According to ML-r²SCAN+rVV10, Br4Cl2Cs2Th in No. 139 has a vibrational Helmholtz free energy at 298 K of -82 meV per atom. At the ML-r²SCAN level, Ag3Ba3Cu2 in No. 194 shows a vibrational Helmholtz free energy at 298 K of -77 meV per atom. According to ML-r²SCAN+rVV10, LiTlHPS3 in C2 has a vibrational Helmholtz free energy at 298 K of 16 meV per atom. According to ML-r²SCAN, CuHfS4Sc in No. 74 has a vibrational Helmholtz free energy at 298 K of -6 meV per atom. At the ML-r²SCAN+rVV10 level, zirconium tungstate (ZrW2O8) in No. 12 shows a vibrational Helmholtz free energy at 298 K of 39 meV per atom. At the ML-r²SCAN+rVV10 level, InGeS3 in P-31m shows a vibrational Helmholtz free energy at 298 K of -7 meV per atom. According to ML-r²SCAN+U, FeGaO6W in No. 163 has a vibrational Helmholtz free energy at 298 K of 48 meV per atom. At the ML-r²SCAN level, Ni2Te3O8 in C2/c shows a vibrational Helmholtz free energy at 298 K of 33 meV per atom. At the ML-r²SCAN+rVV10 level, CN5Ta2 in No. 15 shows a vibrational Helmholtz free energy at 298 K of 71 meV per atom. At the ML-r²SCAN level, CCa3Ir2O15Te2 in No. 2 shows a vibrational Helmholtz free energy at 298 K of 49 meV per atom. According to ML-r²SCAN, Ga5IMg4N10Sr4 in No. 156 has a vibrational Helmholtz free energy at 298 K of 29 meV per atom. According to ML-r²SCAN, Li2Al2SiS6 in Cc has a vibrational Helmholtz free energy at 298 K of 18 meV per atom. At the ML-r²SCAN level, Ti13NbN10 in P21/m shows a vibrational Helmholtz free energy at 298 K of 51 meV per atom. At the ML-r²SCAN level, Ba2HfO6Sn in No. 225 shows a vibrational Helmholtz free energy at 298 K of 19 meV per atom. At the ML-r²SCAN+U level, RaNd2NiO5 in Immm shows a vibrational Helmholtz free energy at 298 K of 7 meV per atom. At the ML-r²SCAN level, Ba2O12Sn2Ti3 in No. 225 shows a vibrational Helmholtz free energy at 298 K of 36 meV per atom. According to ML-r²SCAN, Au3GaHfMnSb in No. 139 has a vibrational Helmholtz free energy at 298 K of -59 meV per atom. According to ML-r²SCAN+rVV10, AsInS4 in No. 2 has a vibrational Helmholtz free energy at 298 K of -10 meV per atom. At the ML-r²SCAN level, O8Ra3Sb2 in No. 166 shows a vibrational Helmholtz free energy at 298 K of 1 meV per atom. At the ML-r²SCAN+rVV10 level, Ba3HfSe5 in No. 2 shows a vibrational Helmholtz free energy at 298 K of -57 meV per atom. At the ML-r²SCAN+U level, MgPt3O6 in Cmmm shows a vibrational Helmholtz free energy at 298 K of 52 meV per atom. According to ML-r²SCAN+rVV10, silver antimony sulfide (AgSbS2) in No. 62 has a vibrational Helmholtz free energy at 298 K of -40 meV per atom. According to ML-r²SCAN+U, NiAu3O6 in C2/c has a vibrational Helmholtz free energy at 298 K of 36 meV per atom. At the ML-r²SCAN+rVV10 level, Al6Mg3S8Te4 in No. 76 shows a vibrational Helmholtz free energy at 298 K of 1 meV per atom.